All results below come from a machine-learned surrogate that estimates what the named method would give; none is a calculation or measurement. Some random noise has been added.

[ML-predicted r2SCAN] The relaxed film-substrate work of separation for the Cu(111)-on-Si-ended La2SiO5(010) (X1 oxyorthosilicate structure) interface carrying B impurities at 1.3e15 cm⁻² (remark: not checked against measurements) is 0.5 J/m2.
At the ML-predicted HSE06 level, the neutral complex binding energy for the F-on-O substitution as a nearest neighbour of C on the O sublattice in Sc2O3 (Ia-3) is about 3.0 eV.
Checked the ML-predicted r2SCAN segregation energy (dopant energy at the best interface site minus that inside the semiconductor) for N on a host lattice site at the plane of contact between Zr2Rh (relaxed from COD 1524522) and Ge(111) (remark: an idealized interface) and got about -3.43 eV.
In the case of substitutional S at the interface of SiGe(001) with an overlayer of Ni2Si (Co2Si type) (remark: an idealized interface), the segregation energy (dopant energy at the best interface site minus that inside the semiconductor) from ML-predicted r2SCAN is about -1.74 eV.
Q: What is the ML-predicted HSE06 binding energy (neutral pair relative to its separate neutral parts, positive if bound) for an interstitial vanadium atom and a single In vacancy in adjacent positions in the In0.5Ga0.5As, with In and Ga in alternate (001) planes (the real alloy is mostly random) lattice? A: about 3.9 eV.
ML-predicted HSE06 | one Zr atom in an interstitial position and the Nb_Si substitutional defect side by side in Si (remark: all defects neutral) | binding energy | about 1.5 eV
The table lists the ML-predicted HSE06 defect-pair binding energy for interstitial C with a single Sc atom replacing Ge as its nearest neighbour in SiGe (F-43m) (remark: all defects neutral) as 2.9 eV.
For Na occupying one Al site adjacent to a single S atom replacing N in AlN (P63mc), the complex binding energy (sum of the two neutral formation energies minus that of the neutral pair) at the ML-predicted HSE06 level of theory is 4.70 eV.
In this work, the pair binding energy (energy of the isolated neutral defects minus that of the neutral pair) for the Ta_i defect and one C atom in place of a host Mo atom in adjacent positions in the bulk 2H-MoS2 lattice at the ML-predicted HSE06 level is about 4.8 eV.
In the ML-predicted HSE06 description of the Au interstitial held at a complex of one vacancy and two Zn on adjoining lattice sites in silicon, the neutral-interstitial binding energy is 4.8 eV.
Q: What is the ML-predicted r2SCAN segregation energy (minimum dopant energy over interface sites minus its energy within the semiconductor) for amorphous Hf0.5Zr0.5O1.45N0.36 on Si(001) with Mn at an interstitial site at the interface (remark: an idealized interface; a learned potential made the glass)? A: -0.4 eV.
Turning to Cu(111) deposited over Zr impurities at 4.2e14 cm⁻² on Nb2C(01-11) (anti-CdI2 structure) (remark: not checked against measurements), the ML-predicted r2SCAN relaxed work of separation (impurity left on the energetically preferred surface) amounts to 3.1 J/m².
